Values estimated by a neural network for materials that may not exist.

We ran ML-r2SCAN on Tl2Zr4B7 (space group P4212) and found that its modulus of elasticity in shear is 97 GPa.
We ran ML-r2SCAN on TaSr5N5 (space group Pbcm) and found that its effective mass of holes is 6 m_e.
We ran ML-HSE06 with spin–orbit coupling on the In0.9375Ga0.0625As0.1875P0.8125/In0.25Al0.25Ga0.5As interface (substrate: InP(001)) (remark: this method failed a lab check) and found that its conduction band offset (In0.25Al0.25Ga0.5As relative to In0.9375Ga0.0625As0.1875P0.8125) is 0.1 eV.
We ran ML-r²SCAN+U on CaMgO(CsO4) (space group P212121) and found that its predicted VBM–CBM gap is 2.4 eV.
We ran ML-r2SCAN on the (100) surface plane of Be8Cd7PbO16 (space group I-4) (from the bulk band edges) and found that its valence band maximum below the vacuum level is 4.9 eV.
We ran ML-r²SCAN+rVV10 on amorphous K45Y39Zr16 oxide (remark: a learned potential made the glass) and found that its Young's modulus is 59 GPa.
When InNiBi (space group P-62m) is calculated with ML-r2SCAN, the intrinsic resistivity at 300 K is 31 μΩ-cm.
When the (110) surface plane of PrCN2F (space group Cmcm) is calculated with ML-r²SCAN+rVV10, the surface energy σ is 0.9 J m⁻².